amorphous La0.36Hf0.29Ti0.21Al0.14O1.75 by ML-r²SCAN+rVV10 (remark: a learned potential made the glass) -> Young's modulus 107 GPa
KBi3SiO7 (11-20) surface in P63 by ML-r2SCAN meta-GGA -> surface energy 0.5 J/m²
SrZnSbH in P3m1 by ML-r2SCAN meta-GGA -> bulk modulus 45 GPa
Ta5B6/4H-SiC(000-1) stack by ML-r²SCAN with HSE06 band edges (remark: this method failed a lab check) -> electron barrier 1.0 eV
junction between potassium tantalate and YLuO3 (substrate: La0.5Y0.5Ga0.25Sc0.75O3(001)) by an ML model of a dielectric-dependent hybrid + SOC (remark: this method failed a lab check) -> electron barrier from the first layer into the second 3.1 eV
thallium strontium tantalum oxide TlSr2TaO6 in R-3 by ML-HSE06 hybrid DFT -> predicted band gap 4.0 eV
junction between InxAl1−xN (x = 0.25) and MgxZn1−xO (x = 0.3125) (substrate: GaN(0001)) by ML-HSE06 + SOC (remark: this method failed a lab check) -> electron barrier from the first layer into the second 0.0 eV
titanium iron palladium antimonide Ti2FePdSb2 in P-1, (001)-oriented surface, from the bulk band edges by ML-r2SCAN meta-GGA -> ionization potential 4.2 eV
ZnGa3ON3 in P1, aluminum atom occupying a zinc lattice site by ML-HSE06 hybrid DFT (remark: further charges may be stable) -> transition level above valence band (+1/0) 2.6 eV
BOF in Pca21 by ML-rev-vdW-DF2 -> predicted band gap 7.2 eV
CdGa4As4Te in R3m, arsenic-on-tellurium antisite defect by ML-r²SCAN with HSE06 band edges (remark: further charges may be stable) -> transition level above valence band (0/-1) 0.1 eV
amorphous As15Ge18Se27Te40 by ML-r²SCAN+D3 (remark: a learned potential made the glass) -> predicted gap without tail states 1.2 eV
Fe2GeO4S in Pbcm by ML-HSE06 hybrid DFT -> predicted band gap 2.3 eV
nickel gallium oxide NiGa3O3 in Pm, (012)-oriented surface by ML-r2SCAN meta-GGA -> surface energy 0.9 J/m²
junction between HgxMg1−xSe (x = 0.25) and MgSe1−xTex (x = 0.5625) (substrate: InAs0.6875P0.3125(001)) by ML-HSE06 + SOC (remark: this method failed a lab check) -> hole barrier from the first layer into the second -0.5 eV
junction between InxGa1−xN (x = 0.25) and InxGa1−xN (x = 0.125) (substrate: AlN(0001)) by ML-HSE06 + SOC (remark: this method failed a lab check) -> hole barrier from the first layer into the second 0.1 eV